Source of all values: a machine-learned model estimating the named method's output, not calculations or measurements. Some random noise has been added.

When the Cd/Si(110) interface with B substituting for Si (remark: an idealized interface) is treated with estimated r²SCAN, the interface segregation energy (lowest-energy interface site minus semiconductor bulk site) is -0.5 eV.
For Cr on La's site next to interstitial Mn in rhombohedral LaAlO3 (R-3c), estimated HSE gives the E$_{b}$ for neutral pair from neutral constituents (positive if bound) as 4.7 eV.
In the case of an overlayer of Cr(110) on Y2O3(110) (bixbyite structure) with a sheet density of 7.6e14 Cr atoms per cm² at the buried interface (remark: this method failed a lab check: a work of adhesion's change between two substrates), the relaxed work of separation from estimated r2SCAN+rVV10 is 2.1 J/m^2.
System: the Cu(111)-on-Ti-terminated Ti2SC(0001) (211 MAX structure) interface carrying C at an areal density of 6.5 nm^-2 (remark: not checked against measurements); functional: estimated r²SCAN; relaxed separation work: 2.73 J/m^2.
Evaluating the E<sub>bind</sub> (isolated defects minus complex) for neutral pair from neutral constituents for In on Ge's site next to La on Si's site in zinc-blende SiGe (F-43m, an ordered alloy) with estimated HSE gives 0.9 eV.
The estimated r²SCAN segregation energy for Cl at an interstitial site at the Si(110) face beneath a layer of HfGa3 (remark: an idealized interface) is about -3.8 eV.
The estimated r²SCAN prediction for the work of separation (relaxed, with the impurity staying on whichever surface gives the lower energy) of an interface holding 0.45 ML of Cl between TiN(001) and ThO2(111) (fluorite structure) (remark: not checked against measurements) is 0.3 J/m^2.
Estimated work of adhesion (energy per area to part the interface into relaxed surfaces, leaving the impurity where the energy is lower) for Ce(001)/Zr-terminated ZrB2(0001) (aluminium diboride structure) with 3.8 atoms/nm² of C between film and substrate (remark: not checked against measurements) (estimated r²SCAN): 3.02 J/m^2.
System: Hf incorporated on the Si sublattice paired with a Cr interstitial defect in zinc-blende SiGe (atomically ordered alloy); functional: estimated HSE; pairing energy for neutral pair from neutral constituents (energy released on pairing): 1.09 eV.
Here the E<sub>b</sub> (positive if bound) for neutral defects for the nitrogen–selenium complex (N<sub>O</sub>–Se<sub>O</sub>) in rutile tin dioxide (P4<sub>2</sub>/mnm) is given by estimated HSE as 0.75 eV.
The estimated HSE data give the Eb for neutral defects (positive = bound) for the (W_i + P_Sc) complex in C-type scandia as 1.95 eV.
What does estimated r²SCAN give for the work of separation of an interface holding Cl impurities at 1.4e15 cm⁻² between Bi(0001) and Ga2O3(100) (β-gallia structure) (remark: not checked against measurements)? 0.0 J/m^2.
